Estimates, from a fitted model

For each compound: ML-estimated hardness [gigapascals]; ML-estimated volume per atom V₀ [Å³/atom]; ML-estimated Debye temperature [K]; ML-estimated thermal conductivity [W/(m K)]; ML-estimated formation enthalpy [eV/atom]
LiBCd$_3$: 2.81 17.1 250 27.5 -0.03
TbFeB$_4$: 19.6 9.7 730 19.4 -0.62
tetragonal Si$_{0.7515}$Fe$_{0.2505}$Ni$_{0.993}$Cu$_{0.004}$Co$_{0.002}$ [P4/mmm]: 6.8 11.3 450 16.2 -0.46
Pb0.76Zn0.24: 0.60 27 110 18.5 0.02
HfPtTa: 6.7 18.0 250 9.2 -0.73
LaMnBe$_5$O$_{10}$: 9.5 10.1 590 4.75 -2.73
Ti0.58Ta0.42C: 31.7 10.6 710 37.6 -0.94
SrCu$_3$Ge$_4$O$_{12}$: 13.1 9.8 640 5.1 -1.79